Neural-network predictions for known or invented materials.

We ran ML-r²SCAN+U on Mg$_5$Cr$_2$CuC$_2$O$_{14}$ (space group C2/c) and found that its hole mass is 12 m_e. We ran ML-r²SCANh on Hg$_2$CdS$_2$Se (space group Cmc2$_1$) and found that its estimated band gap is 0.7 eV. When the interface between trimolybdenum silicide and β-Ga$_2$O$_3$(001) is calculated with ML-r²SCAN, the interface energy is 1.6 J/m². When ScVCoB$_6$ (space group Pmma) is calculated with ML-r²SCAN, quasi-harmonic to first order, the mean linear thermal expansion at 300 K by r2SCAN is 6 10⁻⁶/K. We ran ML-r²SCAN on Lu$_2$Cr$_2$As$_2$C (space group C2/m) and found that its bulk modulus is 99 GPa. We ran ML-HSE06 + SOC on the Al$_{0.5625}$Ga$_{0.4375}$As/Si$_{0.75}$Ge$_{0.25}$ heterojunction on a (110) ZnSe substrate (remark: this method failed a lab check) and found that its hole barrier from the first layer into the second is -0.4 eV. We ran ML-HSE06 + SOC on the Zn$_{0.5625}$Cd$_{0.4375}$S$_{0.5625}$Te$_{0.4375}$/Al$_{0.875}$Ga$_{0.125}$As$_{0.6875}$Sb$_{0.3125}$ heterojunction on a (001) Zn$_{0.25}$Cd$_{0.3125}$Mg$_{0.4375}$S$_{0.75}$Se$_{0.25}$ substrate (remark: this method failed a lab check) and found that its electron barrier from the first layer into the second is 0.3 eV. We ran ML-r²SCAN+rVV10 on AgNpBr6 (space group C2/m) and found that its electron effective mass is 4 m_e. When the (001) surface plane of Ti$_3$CoMo$_2$B$_4$ (space group Amm2) is calculated with ML-r²SCAN, the surface energy is 3.2 J/m2. When the interface between MgEr and H-terminated diamond(100) is calculated with ML-r²SCAN with HSE06 band edges (remark: this method failed a lab check; 4f levels left out), the electron barrier is 4.5 eV. We ran ML-RPBE on the (113) surface plane of MgCoS$_2$ (space group Cm) and found that its adsorption energy of H by RPBE is 0.6 eV. We ran ML-r²SCAN+U+rVV10 on CePbS$_4$O$_{16}$ (space group P$\bar{1}$) and found that its hole mass is 11 m_e.